Estimates from a network trained on simulations for real and hypothetical materials (not simulated directly):

We ran an ML model of a learned potential on glassy Mg0.36Al0.29Si0.21Sc0.14O1.43 and found that its ρ is 2.9 g/cm³.
We ran ML-r2SCAN meta-GGA on Al with Br in solid solution (750 K) and found that its Gibbs free energy of grain boundary segregation is -1.6 eV.
We ran ML-r2SCAN meta-GGA on Sc6PdGa5 (space group Cmmm) and found that its ω_p is 2.8 eV.
We ran ML-r2SCAN+rVV10 on InGaAs2(100) [zincblende (110)]/BaCu2O2(001) (remark: this method failed a lab check) and found that its ideal work of separation (W_sep) is 0.9 J/m2.